Estimated by a model fitted to DFT

wurtzite AlN, first-neighbour pair formed by an interstitial H atom and the O interstitial | estimated HSE06 (remark: shallow levels aren't counted) | -1/-3 level relative to the VBM 4.78 eV
diamond cubic Si [Fd-3m], single F atom replacing Si adjacent to Cu at an interstitial site | estimated HSE06 (remark: shallow levels aren't counted) | transition level above valence band (+1/0) 0.43 eV
zinc-blende InP, nearest-neighbor pair of a Nb_In substitution and a Nb atom occupying an In site | surrogate HSE06 | equilibrium binding energy at the conduction band's bottom 0.33 eV
monoclinic HfO2, Be on Hf's site next to In on Hf's site | estimated HSE06 (remark: shallow levels aren't counted) | transition level above valence band (+2/+1) 0.26 eV